A fitted model's guesses.

| formula | space group | system | functional | remark | ionization potential (IP) [eV] |
|---|---|---|---|---|---|
| GaSCl | P3m1 | (11-20) surface, from the bulk band edges | ML-HSE06 | - | 7.81 |
| CrThO3 (100) | Pnma | from the bulk band edges | ML-r²SCAN | - | 3.80 |
| ZnBeS2 (100) | Pna21 | from the bulk band edges | ML-r2SCAN+rVV10 | - | 6.52 |
| MgSn2O5 (001) | P-4m2 | from the bulk band edges | ML-HSE06 | - | 8.19 |
| Tl2HfTe3 | P21/m | (20-1) surface, from the bulk band edges | ML-HSE06 | - | 3.92 |
| Tl2Hg3O4 (001) | C2/c | from the bulk band edges | ML-r2SCAN+rVV10 | - | 5.27 |
| V4O5 | P41 | (001) surface, from the bulk band edges | ML-r2SCAN+rVV10 | - | 3.56 |
| GaRhTaO6 (100) | P42nm | from the bulk band edges | ML-HSE06 | - | 8.13 |
| TbVS16O6 (041) | Cmce | from the bulk band edges | ML-HSE06 | 4f levels left out | 6.60 |
| Cu2MgPbS4 (105) | I-42m | from the bulk band edges | ML-HSE06 | - | 5.84 |
| calcium chloride (CaCl2) | C222 | (001) facet, from the bulk band edges | ML-r²SCAN | - | 8.20 |
| Na2CrCd3SiS9 (001) | C2 | from the bulk band edges | ML-r²SCAN | - | 5.41 |
| Bi3NbO7 (110) | Cmcm | from the bulk band edges | ML-r²SCAN | - | 4.93 |
| Sn6PbO8 (110) | F-43m | from the bulk band edges | ML-r²SCAN | - | 5.08 |
| Ba5Sb4O15 | P-3m1 | (10-13) surface, from the bulk band edges | ML-r²SCAN | - | 5.28 |
| Li6HfMg9Sn2P12 (010) | Pmc21 | from the bulk band edges | ML-HSE06 | - | 4.67 |
| Fr2AgInF6 | Fm-3m | (110) surface, from the bulk band edges | ML-HSE06 | - | 7.48 |
| La4MnOSe6 (10-1) | P2/m | from the bulk band edges | ML-r²SCAN | - | 5.16 |
| Mn4V7Cr2Sb5O36 (01-15) | R32 | from the bulk band edges | ML-r2SCAN+U | - | 6.56 |
| RaIn2Se4 (001) | Cccm | from the bulk band edges | ML-HSE06 | - | 4.78 |
| Ba5TeSe4 | Immm | (105) surface, from the bulk band edges | ML-r2SCAN+rVV10 | - | 4.54 |
| La2UO5 (101) | I4/m | from the bulk band edges | ML-HSE06 | - | 4.00 |
| GdHf6NbO16 (101) | P1 | from the bulk band edges | ML-HSE06 | - | 7.67 |
| BaLaSbO5 (010) | P21/c | from the bulk band edges | ML-r²SCAN | - | 5.51 |
| Ba2Ag2Se3 (10-14) | R-3m | from the bulk band edges | ML-HSE06 | - | 4.67 |
| CaBi2O6 | Pmn21 | (210) surface, from the bulk band edges | ML-HSE06 | - | 7.97 |
| Sc3BiO6 (110) | Cmc21 | from the bulk band edges | ML-HSE06 | - | 5.68 |
| MgY2F8 (001) | C2/m | from the bulk band edges | ML-HSE06 | - | 10.34 |
| SrHfN2 (001) | P4/nmm | from the bulk band edges | ML-r²SCAN | - | 2.59 |
| BaY2O4 | Pnma | (100) surface, from the bulk band edges | ML-r²SCAN | - | 3.34 |
| Mg2SrSb2 | P21/c | (010) surface, from the bulk band edges | ML-HSE06 | - | 4.09 |
| MgMnO3 ilmenite (0001) | - | from the bulk band edges | ML-r2SCAN+U | - | 5.98 |